Machine-learning estimates, not calculations

I-4m2 KGa3(112) on Fd-3m ZnGa2O4(100)
functional: ML-estimated r2SCAN+rVV10
work of separation: 1.52 J/m^2

cubic V3Sn(111) on a cubic NiMnSb(111) substrate
functional: ML-estimated r2SCAN+rVV10
work of separation: 3.89 J/m^2

tetragonal ThOS(001) on a TiO2(112) (I41/amd) substrate
functional: ML-estimated r2SCAN+rVV10
work of separation: 1.25 J/m^2

cubic YB12(110) on a tetragonal Mo2B(101) substrate
functional: ML-estimated r2SCAN+rVV10
work of separation: 4.97 J/m^2

tetragonal Zr2Si(001) on a cubic LaPd3(100) substrate
functional: ML-estimated r2SCAN+rVV10
work of separation: 4.48 J/m^2

P63/mmc GaS(0001) on P3121 BiPO4(10-10)
functional: ML-estimated r2SCAN+rVV10
work of separation: 0.1 J/m^2

body-centered tetragonal In(110) on a rhombohedral GaF3(10-14) substrate
functional: ML-estimated r2SCAN+rVV10
remark: this method failed a lab check: work of separation
work of separation: 0.52 J/m^2

cubic Ca(100) on a rhombohedral NaErS2(10-14) substrate
functional: ML-estimated r2SCAN+rVV10
remark: this method failed a lab check: work of separation
work of separation: 1.24 J/m^2

Fe(110) deposited on BeO(11−20)
functional: ML-estimated r2SCAN+rVV10
remark: this method failed a lab check: a work of adhesion's change between two substrates
work of separation: 1.18 J/m^2

tetragonal NbAs(103) on an orthorhombic YGe3(001) substrate
functional: ML-estimated r2SCAN+rVV10
work of separation: 1.67 J/m^2

orthorhombic YF3(101) on a tetragonal Bi2O2Te(101) substrate
functional: ML-estimated r2SCAN+rVV10
work of separation: 0.51 J/m^2

tetragonal Ti4O5(100) on an antiperovskite Ti3InN(100) substrate
functional: ML-estimated r2SCAN+rVV10
work of separation: 2.99 J/m^2

tetragonal WSi2(110) on a bcc Li(110) substrate
functional: ML-estimated r2SCAN+rVV10
work of separation: 2.03 J/m^2

cubic InAs(111)A on a rhombohedral B(10-11) substrate
functional: ML-estimated r2SCAN+rVV10
work of separation: 1.95 J/m^2

cubic LuPd(100) on a tetragonal BaWO4(112) substrate
functional: ML-estimated r2SCAN+rVV10
remark: this method failed a lab check: work of separation
work of separation: 1.42 J/m^2

fcc Cu(111) on a cubic CsAu(110) substrate
functional: ML-estimated r2SCAN+rVV10
remark: this method failed a lab check: work of separation
work of separation: 1.14 J/m^2